1. R-3m Bi2Te2Se(0001) grown on Pnma LaGaO3(001): ML-r2SCAN+rVV10 (remark: this method failed a lab check) W_sep 0.35 J m-2